Neural-network predictions (not first-principles results)

We ran ML-r2SCAN on Ni<sub>15</sub>Mn (space group P-6m2, No. 187) and found that its electronic density of states at the Fermi level N(E<sub>F</sub>) is 1.19 per eV per atom.
We ran ML-r2SCAN on WTa<sub>6</sub>Y<sub>12</sub>C<sub>17</sub> (space group Pbam, No. 55) and found that its electronic density of states at the Fermi level N(E<sub>F</sub>) is 0.229 per eV per atom.
We ran ML-r2SCAN on Ca2Rh2ZnGa3 (space group Cm) and found that its electronic density of states at the Fermi level N(E<sub>F</sub>) is 0.469 per eV per atom.
When PtRhBa<sub>6</sub> (space group P4/m, No. 83) is calculated with ML-r2SCAN, the electronic density of states at the Fermi level N(E<sub>F</sub>) is 0.70 per eV per atom.
We ran ML-r2SCAN on Nb<sub>4</sub>OC<sub>3</sub> (space group I4/mmm, No. 139) and found that its electronic density of states at the Fermi level N(E<sub>F</sub>) is 0.395 per eV per atom.
When Ru<sub>4</sub>TaHf<sub>5</sub> (space group P4/mmm, No. 123) is calculated with ML-r2SCAN, the electronic density of states at the Fermi level N(E<sub>F</sub>) is 0.394 per eV per atom.
We ran ML-r2SCAN on Ru<sub>2</sub>FeMgC (space group P4/mmm, No. 123) and found that its electronic density of states at the Fermi level N(E<sub>F</sub>) is 0.506 per eV per atom.
We ran ML-r2SCAN on Ga<sub>7</sub>Mg<sub>2</sub>Ca<sub>3</sub> (space group R-3m, No. 166) and found that its electronic density of states at the Fermi level N(E<sub>F</sub>) is 0.354 per eV per atom.